Surrogate-model predictions

crystal & method & remark & work of separation [J/m²] \\
\hline
P6/mmm YCu5(10-10) on P42/mnm MoO2(100) & ML-r2SCAN+rVV10 & - & 2.6 \\
R-3m Y2C(0001) on Pm-3n Nb3Au(100) & ML-r2SCAN+rVV10 & - & 2.9 \\
cubic HgF$_{2}$(111) covered by tetragonal Ti$_{5}$Te$_{4}$(100) & ML-r2SCAN+rVV10 & this method failed a lab check: work of separation & 2.1 \\
orthorhombic Rb$_{2}$P$_{3}$(111) covered by cubic BaZrO$_{3}$(110) & ML-r2SCAN+rVV10 & - & 0.7 \\
rhombohedral NaLuS$_{2}$(0001) covered by hexagonal Ru(0001) & ML-r2SCAN+rVV10 & this method failed a lab check: work of separation & 0.6 \\
Cmcm TaB(111) on P4/mmm FePd(001) & ML-r2SCAN+rVV10 & - & 5.3 \\
C2/m Nb6C5(11-1) on P6/mmm LaZn5(0001) & ML-r2SCAN+rVV10 & - & 3 \\
Mn5Si3-type Ti$_{5}$Si$_{3}$(10$\bar{1}$0) covered by hexagonal HfB$_{2}$(11$\bar{2}$0) & ML-r2SCAN+rVV10 & - & 4.5 \\